| Crystal | Space group | Case | Method | Surface energy [J/m2] |
|---|---|---|---|---|
| barium magnesium nitride BaMgN2 | Pbcm, no. 57 | (1 1 0) face | ML-r2SCAN+rVV10 | 0.85 |
| zinc gallium oxide ZnGa2O4 | Fd-3m, no. 227 | (3 1 1) face | ML-r2SCAN | 1.63 |
| Mn2Pd2Ga intermetallic | I4/mmm, no. 139 | (1 1 0) face | ML-r2SCAN | 1.29 |
| yttrium telluride Y4Te3 | I-43d, no. 220 | (2 1 1) face | ML-r2SCAN | 0.82 |
| ordered Al2Si0.5Ge0.5Se0.5S0.5(1 1 0) surface | P-1, no. 2 | - | ML-r2SCAN+rVV10 | 0.81 |
| Cu3Se2Po(0 1 0) surface | Cmcm, no. 63 | - | ML-r2SCAN | 0.17 |
| Sr2Al3Si | P63/mmc | (0001) surface | ML-r2SCAN | 0.75 |
| Ac3GeS2 | I4/mmm | (110) surface | ML-r2SCAN+rVV10 | 0.73 |